Machine-learning estimates, not calculations

{"compound": "HfSiO4", "space_group": "I41/amd", "system": "nearest-neighbor pair of S on the O site and a F atom occupying an O site", "method": "surrogate HSE06", "remark": "shallow levels aren't counted", "(-1/-3) level measured from the valence band maximum [eV]": 7.14}
{"compound": "diamond", "system": "vacancy of C next to interstitial K", "method": "ML-HSE06", "binding energy in the neutral charge state [eV]": 7.76}
{"compound": "HfZrO4", "space_group": "Pc", "system": "Ga in place of one Hf atom paired with an O_i interstitial, an ordered alloy", "method": "ML-estimated HSE06", "complex binding energy, Ga_Hf(-1) + O_i(+2) → Ga_Hf–O_i(+1) [eV]": 1.15}
{"compound": "monoclinic HfO2", "system": "N_i defect in the first coordination shell of Li substituting for Hf", "method": "ML-predicted HSE06", "remark": "shallow levels aren't counted", "-2/-4 level relative to the VBM [eV]": 3.72}
{"compound": "zinc-blende InP", "space_group": "F-43m", "system": "Al substituting for In as a nearest neighbour of Ba occupying one In site", "method": "surrogate HSE06", "binding energy of the neutral pair [eV]": 0.31}
{"compound": "monoclinic ZrO2", "system": "Ca_Zr-N_i complex", "method": "ML-predicted HSE06", "energy lowering upon pairing, Ca_Zr(0) + N_i(+3) → Ca_Zr–N_i(+3) [eV]": 1.05}
{"compound": "CuAu-I ordered InGaAs2", "space_group": "P-4m2", "system": "Ca_In-N_As pair, an ordered alloy", "method": "ML-predicted HSE06", "energy lowering upon pairing, Ca_In(-1) + N_As(0) → Ca_In–N_As(-1) [eV]": 0.67}
{"compound": "wurtzite ZnO", "system": "Ge replacing a Zn atom beside Ag at a Zn site", "method": "estimated HSE06", "neutral complex dissociation energy [eV]": 2.31}
{"compound": "Si3N4", "space_group": "P63/m", "system": "interstitial Te atom carrying total charge 0, β-phase", "method": "surrogate r2SCAN", "energy barrier for diffusion (excluding formation) [eV]": 0.2}
{"compound": "diamond cubic Si", "space_group": "Fd-3m", "system": "Pd on Si's site next to Te on Si's site", "method": "surrogate HSE06", "complex binding energy, Pd_Si(-1) + Te_Si(+1) → Pd_Si–Te_Si(0) [eV]": 1.5}
{"compound": "rutile GeO2", "system": "vacant Ge site and the Lu-on-Ge substitution on neighbouring sites", "method": "ML-estimated HSE06", "binding energy with the Fermi level at the conduction band's bottom [eV]": -0.74}
{"compound": "β-Ga2O3", "space_group": "C2/m", "system": "Hf on Ga's site next to interstitial Na", "method": "ML-predicted HSE06", "binding energy evaluated at the host's own trapped hole's level [eV]": -0.34}
{"compound": "cubic GaAs", "system": "interstitial Cr next to interstitial F", "method": "ML-predicted HSE06", "charge-conserving binding energy for Cr_i(0) + F_i(-1) → Cr_i–F_i(-1) [eV]": 0.35}
{"compound": "Cu2O", "space_group": "Pn-3m", "system": "As on O's site next to Ti on Cu's site", "method": "ML-estimated HSE06", "remark": "shallow levels aren't counted", "E(+1/0) − E_VBM [eV]": 0.34}
{"compound": "4H-SiC", "system": "Co_i defect with a single Si atom replacing C as its nearest neighbour", "method": "estimated HSE06", "remark": "shallow levels aren't counted", "ε(+3/+2) − E_V [eV]": 0.16}
{"compound": "rutile SnO2", "system": "Ga on O's site next to Ge on Sn's site", "method": "ML-HSE06", "remark": "shallow levels aren't counted", "+5/+3 level, VBM-referenced [eV]": 0.99}